Machine-learning estimates, not calculations

We ran ML-HSE06 on the germanium-sodium pair (Ge_Si–Na_Si) in β-Si3N4 (P6_3/m) (remark: shallow levels aren't counted) and found that its charge-state transition level (-1/-2) referenced to the VBM is 2.17 eV.
We ran ML-HSE06 on the carbon-manganese pair (C_Ti–Mn_i) in rutile TiO2 (P4_2/mnm) (remark: shallow levels aren't counted) and found that its charge-state transition level (+2/+1) referenced to the VBM is 2.21 eV.
We ran surrogate HSE06 on the indium-nickel pair (In_Ca–Ni_i) in cubic CaF2 (Fm-3m) (remark: shallow levels aren't counted) and found that its charge-state transition level (+2/+1) referenced to the VBM is 4.52 eV.
We ran estimated HSE06 on the phosphorus-titanium pair (P_O–Ti_Al) in θ-Al2O3 (C2/m) (remark: shallow levels aren't counted) and found that its charge-state transition level (+2/+1) referenced to the VBM is 1.82 eV.